Source of all values: a machine-learned model estimating the named method's output, not calculations or measurements. Some random noise has been added.

The value we adopt for the surrogate r2SCAN+rVV10 work of adhesion (energy per area to part the interface into relaxed surfaces, leaving the impurity where the energy is lower) of an overlayer of Ca(111) on ScB2(10-11) (aluminium diboride structure) with 7.2e14 atoms/cm² of Mg at the buried interface (remark: this method has passed no lab check, and failed one on pairs that react) is 1.0 J/m².
At the surrogate r2SCAN level, the interfacial work of separation for a film of Rh(001) on anti-rutile-type Ti2N(111) with F at a coverage of 1 ML at the interface (remark: not checked against measurements) is 0.3 J/m².
With surrogate r2SCAN, the impurity-modified work of separation for the Pd(001)-on-delafossite-type PtCoO2(01-12) interface carrying 8.7e14 atoms/cm² of Cr (remark: not checked against measurements) is 2.51 J/m².
For Al-ended Ti2AlN(0001) (211 MAX structure) coated with Cd(0001), with Cl at a coverage of 0.57 ML at the boundary (remark: not checked against measurements), the surrogate r2SCAN relaxed separation energy per unit area is 0.2 J/m2.
For reference, the surrogate r2SCAN relaxed work of separation (impurity left on the energetically preferred surface) for the Al(111)-on-HfC(110) (rock salt structure) interface carrying 3.3 S atoms per square nanometre (remark: not checked against measurements) is about 2.6 J/m2.
In the surrogate r2SCAN+rVV10 description of the Bi(0001)/HfSi2(111) (C49 structure) stack with a sheet density of 7.9e14 C atoms per cm² between the layers (remark: this method has passed no lab check, and failed one on pairs that react), the work of adhesion (energy per area to part the interface into relaxed surfaces, leaving the impurity where the energy is lower) is about 0.5 J/m².
The predicted work of separation after relaxation for TiO2-ended cubic perovskite-type BaTiO3(001) coated with Cu(001), with 1/3 ML of Si at the boundary (remark: not checked against measurements), using surrogate r2SCAN, is 1.47 J/m².
At the surrogate r2SCAN+rVV10 level, the interfacial work of separation (both surfaces relaxed, impurity retained by the one that binds it more strongly) for Sn(100) in contact with Mo2B(101) (CuAl2 structure) across an interface containing an amount of Mn equivalent to 1.25 ML (remark: this method has passed no lab check, and failed one on pairs that react) is about 3.4 J/m².
This section concerns a layer of Nb(110) on a substrate of SrO-ended cubic perovskite-type SrTiO3(001) with N at 0.45 monolayer coverage sandwiched between them (remark: not checked against measurements), whose relaxed separation energy per unit area in surrogate r2SCAN is 1.05 J/m2.
For reference, the surrogate r2SCAN work of separation for an overlayer of Sb(0001) on fluorite-type CoSi2(110) with H at a dose of 4.2e14 cm^-2 at the buried interface (remark: not checked against measurements) is 0.6 J/m2.
Method: surrogate r2SCAN; property: relaxed work of separation; structure: a film of Ca(111) on B-ended W2B(001) (CuAl2 structure) with H at a coverage of 1.56 ML at the interface (remark: not checked against measurements); value: 1.3 J/m².
When In(101) on Ta-ended TaN(0001) (tungsten carbide structure) with 12.0 atoms/nm² of F between them (remark: this method has passed no lab check, and failed one on pairs that react) is treated with surrogate r2SCAN+rVV10, the work of separation (relaxed, with the impurity staying on whichever surface gives the lower energy) is 0.3 J/m².
For La2SiO5(-101) (X1 oxyorthosilicate structure) covered first with F at 13.8 atoms per nm² and then with V(110) (remark: this method failed a lab check: a work of adhesion's change between two substrates), the relaxed separation energy per unit area expected from surrogate r2SCAN+rVV10 is 0.5 J/m2.
Estimated relaxed film-substrate work of separation for Ta(110) on N-ended Ta2N(-12-11) (ε-Fe2N structure) with 9.8e14 atoms/cm² of O between them (remark: this method has passed no lab check, and failed one on pairs that react) (surrogate r2SCAN+rVV10): 2.4 J/m2.
[surrogate r2SCAN] The relaxed work of separation for a layer of Cr(110) on a substrate of α-cristobalite-type SiO2(101) with a sheet density of 6.5e14 Cr atoms per cm² sandwiched between them (remark: not checked against measurements) is 0.27 J/m².
We report the surrogate r2SCAN+rVV10 separation energy per unit area (after relaxation, impurity kept on the side that minimizes the energy) for the Ru(0001)/PbO(001) (litharge structure) interface with N impurities at 6.3e14 cm⁻² (remark: this method failed a lab check: a work of adhesion's change between two substrates) as 0.68 J/m².
